The (102) surface plane of tetragonal SrCaBiH (P4/nmm) was studied in ML-r²SCAN, where its ionization potential (IP) equals 3.39 eV.
Within ML-r²SCAN, the (010) surface of PdO2 (Pnnm) is found to have an ionization potential (IP) of 7.33 eV.
Within ML-r2SCAN+rVV10, the (110) surface plane of orthorhombic MgIn2GeAs4 (Pmn2_1) is found to have an ionization potential (IP) of 5.20 eV.
Within ML-r²SCAN, the (001) surface of LaNbO4 (P21/c) is found to have an ionization potential (IP) of 6.45 eV.
The (001) surface plane of tetragonal MgAs2 (P4_12_12) was studied in ML-r²SCAN, where its ionization potential (IP) equals 4.89 eV.
The (110) surface of LiYGaPN4 (I-4) was studied in ML-r²SCAN, where its ionization potential (IP) equals 4.35 eV.
The (001) surface plane of tetragonal Pb2OF2 (I4/mmm) was studied in ML-r2SCAN+rVV10, where its ionization potential (IP) equals 5.44 eV.
Within ML-r²SCAN, the (101) surface of Zn2PdSe3 (P42/mmc) is found to have an ionization potential (IP) of 5.60 eV.
Within ML-r²SCAN, the (100) surface plane of tetragonal TlSeI (I4_1/a) is found to have an ionization potential (IP) of 5.94 eV.
Within ML-r2SCAN+rVV10, the (001) surface plane of tetragonal AgGa3P2Se2 (P-4m2) is found to have an ionization potential (IP) of 5.16 eV.
The (011) surface plane of monoclinic Ca2Si5Ge3Br6N14 (P2_1/c) was studied in ML-r²SCAN, where its ionization potential (IP) equals 5.65 eV.
The (010) surface plane of triclinic Mg2InAsTe2 (P-1) was studied in ML-r2SCAN+rVV10, where its ionization potential (IP) equals 5.65 eV.
The (010) surface plane of monoclinic Be2ZrGeN4 (Pc) was studied in ML-r²SCAN, where its ionization potential (IP) equals 5.15 eV.
Within ML-r2SCAN+U, the (10-1) surface plane of triclinic Rb2PbO2 (P-1) is found to have an ionization potential (IP) of 3.33 eV.
Within ML-r2SCAN+rVV10, the (010) surface of Cu2HgSiS4 (Pmn21) is found to have an ionization potential (IP) of 5.29 eV.
The (111) surface plane of tetragonal Cu4Ga3AlSe8 (P-4) was studied in ML-r²SCAN, where its ionization potential (IP) equals 5.19 eV.